Estimates from a network trained on simulations for real and hypothetical materials:

| Compound | Symmetry | Functional | Predicted least direct gap [eV] |
|---|---|---|---|
| F₆Mg₂NaRb | P4/mmm, #123 | ML-r2SCAN | 8.0 |
| BaNbO₆V | P2₁/c, #14 | ML-HSE06 | 4.4 |
| Fe3BiH4S2O6 | P-1 | ML-r²SCANh | 1.7 |
| Ba2MgUO6 | Fm-3m | ML-r²SCAN+U | 2.6 |
| Cl₈CrRb₅ | Cmmm, #65 | ML-HSE06 | 4.2 |
| BaPuSe₃ | Imma, #74 | ML-r2SCAN | 0.3 |
| FeGa₉HfIn₄O₂₃ | P1, #1 | ML-r2SCAN | 2.1 |
| Sr6ZrO8 | Fm-3m | ML-HSE06 | 5.2 |
| AgCdGaTe₃ | C222₁, #20 | ML-r2SCAN | 0.8 |
| CsF₆LiRh | P312, #149 | ML-r2SCAN | 0.5 |
| Bi₂LaLi₃O₆ | C2/m, #12 | ML-r2SCAN | 2.7 |
| F₁₂V₂Zn | P2₁, #4 | ML-r²SCAN+U+rVV10 | 3.1 |
| Ag₅Ba₃Ca₂S₂₀Ta₅ | P1, #1 | ML-HSE06 | 1.9 |
| Cd₂MnO₆U | R3̄, #148 | ML-HSE06 | 2.3 |
| Ba2SeS | Pmmn | ML-HSE06 | 2.9 |
| C13H11P3O2S | P-1 | ML-r²SCAN+rVV10 | 3.4 |
| IrK₃O₄ | P2/c, #13 | ML-r2SCAN | 0.7 |
| KV2IO8 | C2/m | ML-HSE06 | 3.1 |
| CoN₈Sc₂W₂Y | Cmmm, #65 | ML-r2SCAN | 0.9 |
| BaO₅P₂ | Pnnm, #58 | ML-r²SCAN+U | 5.2 |
| Sr2Mn(OH)6 | P21/c | ML-r²SCAN+U | 2.9 |
| BiInO₈Ta₂ | I4̄, #82 | ML-HSE06 | 4.6 |
| trisodium vanadate | Pmn2₁, #31 | ML-HSE06 | 5.7 |
| aluminium niobate | C2/c, #15 | ML-HSE06 | 5.1 |